Estimated by a model fitted to DFT

At the ML-r2SCAN+rVV10 level, orthorhombic MoGe2(101) deposited on trigonal MgBr2(0001) (remark: this method failed a lab check: work of separation) shows an ideal work of separation of 0.39 J/m^2.
According to ML-r2SCAN+rVV10, hexagonal PtSb(10-10) deposited on tetragonal AlGaAs2(100) [zincblende (110)] (remark: this method failed a lab check: work of separation) has an ideal work of separation of 1.41 J/m^2.
According to ML-r2SCAN+rVV10, Pm-3m TmIn3(100) on Pnma NiSi(001) has an ideal work of separation of 2.42 J/m^2.
At the ML-r2SCAN+rVV10 level, orthorhombic LaRhO3(100) deposited on tetragonal InGaSb2(100) [zincblende (110)] shows an ideal work of separation of 1.59 J/m^2.
According to ML-r2SCAN+rVV10, R-3m Sb(0001) on I4/mmm Dy2O2Te(101) (remark: this method failed a lab check: work of separation) has an ideal work of separation of 0.26 J/m^2.
At the ML-r2SCAN+rVV10 level, Fd-3m HfMo2(111) on Fd-3m TiW(110) [bcc (110)] shows an ideal work of separation of 5.1 J/m^2.
According to ML-r2SCAN+rVV10, face-centered cubic Ac(111) deposited on fluorite-type PtIn2(111) has an ideal work of separation of 1.94 J/m^2.
At the ML-r2SCAN+rVV10 level, hexagonal MoC(10-11) deposited on trigonal PtSe2(0001) shows an ideal work of separation of 1.45 J/m^2.
According to ML-r2SCAN+rVV10, Cu3Au(111) on V-ended V3Si(001) (A15 structure) (remark: this method has passed no lab check, and failed one on pairs that react) has an ideal work of separation of 3.73 J/m^2.
According to ML-r2SCAN+rVV10, TaN(10-10) (P-62m) deposited on monoclinic Ta6S(001) has an ideal work of separation of 4.44 J/m^2.
At the ML-r2SCAN+rVV10 level, monoclinic MoTe2(001) deposited on hexagonal SrAgP(10-10) (remark: this method failed a lab check: work of separation) shows an ideal work of separation of 0.46 J/m^2.
According to ML-r2SCAN+rVV10, cubic LuPd(100) deposited on trigonal ZrSe2(0001) (remark: this method failed a lab check: work of separation) has an ideal work of separation of 2.19 J/m^2.
According to ML-r2SCAN+rVV10, orthorhombic Sb2S3(101) deposited on SiC(110) (F-43m) has an ideal work of separation of 0.95 J/m^2.
According to ML-r2SCAN+rVV10, Fm-3m LuS(100) on Fd-3m YIr2(111) has an ideal work of separation of 2.44 J/m^2.
According to ML-r2SCAN+rVV10, P63/mmc Ti2AlC(0001) on I4/mcm Co2B(101) has an ideal work of separation of 5.13 J/m^2.
According to ML-r2SCAN+rVV10, B3 BeTe(100) deposited on tetragonal Cu2CdSnS4(001) has an ideal work of separation of 0.82 J/m^2.